Compound & Method & Remark & Static dielectric constant \\
\hline
glassy Se$_{48}$Bi$_{35}$Ge$_{17}$ & ML-r2SCAN & a learned potential made the glass & 25.4 \\
amorphous Si43Nb30Ta27 oxide & ML-r2SCAN & a learned potential made the glass & 10.5 \\
glassy La$_{2}$O$_{3}$-Al$_{2}$O$_{3}$-Y$_{2}$O$_{3}$ (molar ratio 65:20:15) & ML-r2SCAN & a learned potential made the glass & 22.0 \\
Si$_{0.7}$Mg$_{0.3}$O$_{1.195}$N$_{0.337}$ glass & ML-r2SCAN & a learned potential made the glass & 6.84 \\
glassy B$_{0.82}$Ca$_{0.1}$Si$_{0.08}$O$_{0.87}$N$_{0.41}$ & ML-r2SCAN & a learned potential made the glass & 5.32 \\
glassy Hf$_{0.93}$Si$_{0.07}$O$_{1.61}$N$_{0.26}$ & ML-r2SCAN & a learned potential made the glass & 19.6 \\
glassy Ga$_{2}$O$_{3}$–SiO$_{2}$–ZrO$_{2}$ (60 mol% Ga$_{2}$O$_{3}$, 22.4 mol% SiO$_{2}$, 17.6 mol% ZrO$_{2}$) & ML-r2SCAN & a learned potential made the glass & 11.1 \\
glassy Te$_{43}$Se$_{30}$Ba$_{27}$ & ML-r2SCAN & a learned potential made the glass & 22.5 \\
glassy ZrO$_{2}$-SiO$_{2}$ (molar ratio 95:5) & ML-r2SCAN & a learned potential made the glass & 23.1 \\
amorphous Si78B22 oxynitride with 43% N & ML-r2SCAN & a learned potential made the glass & 5.29 \\
glassy Si$_{0.71}$Mg$_{0.23}$Ta$_{0.06}$O$_{0.44}$N$_{0.9}$ & ML-r2SCAN & a learned potential made the glass & 9.4 \\
glassy In$_{2}$O$_{3}$–SnO$_{2}$–ZrO$_{2}$ (47.1 mol% In$_{2}$O$_{3}$, 44.1 mol% SnO$_{2}$, 8.8 mol% ZrO$_{2}$) & ML-r2SCAN & a learned potential made the glass & 16.3 \\